Surrogate-model predictions for possibly hypothetical materials (not first-principles results).

Q: What does ML-r²SCAN give for Y8RhPd2 (space group C2/m)?
A: The elastic tensor component C66 is 25.7 GPa.

Q: What does ML-r²SCAN give for As1 Ca1 P1 Sr1 Zn1 (space group No. 36)?
A: The elastic tensor component C66 is 48.5 GPa.

Task: estimate the ML-r²SCAN result for Ru1 Tm3 (space group No. 62).
Answer: elastic tensor component C66 34.2 GPa

Task: estimate the ML-r²SCAN result for V3Pd2B6 (space group Cmmm).
Answer: elastic tensor component C66 160.6 GPa

Q: What does ML-r²SCAN give for V12AuAl3 (space group Pmmm)?
A: The elastic tensor component C66 is 66.8 GPa.

Task: estimate the ML-r2SCAN+U result for Ge1 O5 Sr1 V1 (space group No. 15).
Answer: elastic tensor component C66 46.1 GPa

Task: estimate the ML-r²SCAN result for Ag4 N1 Te4 (space group No. 139).
Answer: elastic tensor component C66 11.0 GPa

Q: What does ML-r²SCAN give for Ni1 Rh2 Sb3 (space group No. 11)?
A: The elastic tensor component C66 is 65.8 GPa.

Task: estimate the ML-r2SCAN+rVV10 result for La5P4S (space group I4/mmm).
Answer: elastic tensor component C66 73.9 GPa

Q: What does ML-r²SCAN give for B8 Ge3 Sc2 Y8 (space group No. 65)?
A: The elastic tensor component C66 is 81.5 GPa.

Q: What does ML-r²SCAN give for Ga3 Y7 (space group No. 12)?
A: The elastic tensor component C66 is 35.5 GPa.

Q: What does ML-r²SCAN give for ZrAsNiRu (space group Pmmm)?
A: The elastic tensor component C66 is 86.9 GPa.

Q: What does ML-r²SCAN give for In2 Sr3 Ti4 (space group No. 12)?
A: The elastic tensor component C66 is 26.1 GPa.

Task: estimate the ML-r2SCAN+rVV10 and r2SCAN result for RaCa3Sb2Se (space group P1).
Answer: elastic tensor component C66 21.5 GPa

Q: What does ML-r2SCAN+U give for Mo1 Ni1 O6 Ti1 (space group No. 33)?
A: The elastic tensor component C66 is 86.6 GPa.

Task: estimate the ML-r2SCAN+U result for Al3 Mg1 O16 V5 (space group No. 1).
Answer: elastic tensor component C66 65.4 GPa

Q: What does ML-r²SCAN give for Al1 Lu2 Ni2 (space group No. 71)?
A: The elastic tensor component C66 is 59.4 GPa.

Task: estimate the ML-r²SCAN result for Ba1 Ru1 Sn3 (space group No. 107).
Answer: elastic tensor component C66 29.0 GPa

Q: What does ML-r²SCAN give for EuMn2P2 (space group I4/mmm)?
A: The elastic tensor component C66 is 49.8 GPa.

Task: estimate the ML-r²SCAN result for VRh4Zn3 (space group Pmmm).
Answer: elastic tensor component C66 109.4 GPa

Task: estimate the ML-r²SCAN result for C1 In2 La1 Ru2 (space group No. 123).
Answer: elastic tensor component C66 96.5 GPa

Task: estimate the ML-r²SCAN result for La1 Ni1 Rh1 Si2 (space group No. 129).
Answer: elastic tensor component C66 87.4 GPa

Q: What does ML-r²SCAN give for Fe5GeIr3Ru3 (space group I4/mmm)?
A: The elastic tensor component C66 is 114.8 GPa.

Q: What does ML-r²SCAN give for Ge2 Nb4 Ti3 (space group No. 12)?
A: The elastic tensor component C66 is 69.1 GPa.

Q: What does ML-r²SCAN give for Ga8 Pt7 (space group No. 10)?
A: The elastic tensor component C66 is 56.3 GPa.

Q: What does ML-r²SCAN give for Al2 Ir1 Mn2 Ni1 Rh2 (space group No. 115)?
A: The elastic tensor component C66 is 59.6 GPa.

Q: What does ML-r²SCAN give for YAl2Zn4 (space group P42/mnm)?
A: The elastic tensor component C66 is 42.7 GPa.

Q: What does ML-r²SCAN give for F2 Mn2 O3 Se1 (space group No. 62)?
A: The elastic tensor component C66 is 33.2 GPa.

Task: estimate the ML-r²SCAN result for SmSnIn2 (space group Cmcm).
Answer: elastic tensor component C66 32.1 GPa

Q: What does ML-r²SCAN give for Br1 N3 Sr2 (space group No. 60)?
A: The elastic tensor component C66 is 23.7 GPa.

Q: What does ML-r²SCAN give for As1 Ga1 Pt4 (space group No. 123)?
A: The elastic tensor component C66 is 101.6 GPa.

Q: What does ML-r²SCAN give for Au4 Ga3 Ir13 Si12 Sr6 Y2 (space group No. 5)?
A: The elastic tensor component C66 is 70.3 GPa.